Within ML-r2SCAN, BaSrPt2Sn4 [R3m] is found to have an enthalpy of formation of -0.75 eV per atom. Cs5KZr2Nb2O12 [P-42m] was studied in ML-r2SCAN, where its enthalpy of formation equals -2.73 eV per atom. Within ML-r2SCAN, the (102) surface of Ti3MoN5 [Pmma] is found to have a WF of 3.80 eV. Within ML-r2SCAN, Mo4NbW5 [P-62m] is found to have a shear elastic modulus of 132 GPa. a film of hexagonal Re(10-11) on trigonal Te(10-10) was studied in ML-r2SCAN+rVV10 with HSE06 band edges (remark: this method failed a lab check), where its barrier height Φ_Bn equals 0.29 eV. the Si(111)/Ti3AlC2 interface, with interfacial F was studied in ML-r2SCAN with HSE06 band edges (remark: this method failed a lab check), where its barrier height Φ_Bn equals 0.36 eV. Within ML-r2SCAN, Sc3BiAs2 [P-3m1] is found to have a free-carrier plasma frequency of 2.90 eV. Within ML-HSEsol, CsAlSe2 [Ibam] is found to have an estimated electronic band gap of 3.96 eV. Hf2NiAs [P2_1/m] was studied in ML-r2SCAN+rVV10, where its free-carrier plasma frequency equals 3.38 eV. SiTaTiOxNy glass (Si:Ta:Ti = 73:20:7, O:N = 61:39) was studied in ML-r2SCAN (remark: a learned potential made the glass), where its formation energy per atom equals -2.10 eV per atom. Within ML-HSE06, RbAu [Pm-3m] is found to have an electronic dielectric constant of 5.81. The (001) face of CaCu2Si2 [C2/m] was studied in ML-r2SCAN+rVV10, where its WF equals 3.55 eV.